Estimates, from a fitted model

# ML-estimated thermal conductivity [W/(m K)]; ML-estimated Debye temperature θ_D [kelvin]; ML-estimated heat of formation [eV/atom]
Ca3Cr2O9 3.16 412 -2.55
InSiS2.8O0.2 1.36 244 -0.84
Ca3GaSb3 [No. 14] 1.48 247 -0.92
Br2CuSSb 0.78 189 -0.50
Ca2.98Fe0.02Al2Si3O12H0.28 6.1 816 -3.40
As4Na3 1.36 230 -0.38
KBeSn 4.11 256 -0.11
Na2InTeI3 0.454 122 -0.96
MgSnP2 7.8 346 -0.42
Ca3Nd2Nb4F32 1.28 305 -3.65
Ge0.9In0.1 14.4 290 0.02
CsK1.2Ag0.8I3 0.306 107 -1.36
AgCsI2 0.262 98.9 -1.07
Lu3In5O12 7.3 408 -2.68
NiTi2O2(TaO4)2 [No. 14] 2.35 512 -2.94
NaLaTi1.92Hf0.08O6 1.95 537 -3.33
Co2(SO4)3 3.92 464 -1.42
AgTmSAu2 15.5 177 -0.79
BeAl1.9Cr0.1O4 18.5 999 -3.36
Er2Ag9Ge2As3O19 1.15 276 -1.44
NdCoSb3 8.4 263 -0.63
MgSnAsP 4.65 296 -0.40
SiS0.3Se1.7 3.04 156 -0.63
Ba0.96Ca0.05AgSb 1.78 219 -0.81
NdMnSO 2.71 297 -2.36
Tl0.6CuAg0.4S 0.423 173 -0.27
Gd3Y3Hg2S11 1.08 244 -1.90
KLu0.6Yb0.4W2O8 3.06 347 -2.76
Tb2TlSbS5 0.89 222 -1.42
C0.91Ta0.2Zr0.8 [No. 225] 28.9 642 -1.02
Ti2Er7S2 1.31 230 -0.79
MnSbSe3 1.47 182 -0.48